Approximate values from a learned model for materials that may not exist

At the ML-r2SCAN+rVV10 level, tetragonal LaSc (P4/mmm, #123) shows a K0 of 37 GPa.